Surrogate-model predictions

crystal, functional, remark, work of separation [J/m²]
film of Co₂MnGe(111) (Fm3̄m) on SrGeTeO₆(112̄0) (P312), ML-predicted r2SCAN+rVV10, this method failed a lab check: work of separation, 2.4
film of LaCd(100) (Pm3̄m) on Nb(111) (Im3̄m), ML-predicted r2SCAN+rVV10, -, 2.7
Cmcm Fe3Al2Si4(001) on R-3m LiPb(10-11), ML-predicted r2SCAN+rVV10, -, 1.8
film of PdCoO₂(011̄5) (R3̄m) on PtTe₂(0001) (P3̄m1), ML-predicted r2SCAN+rVV10, -, 1.6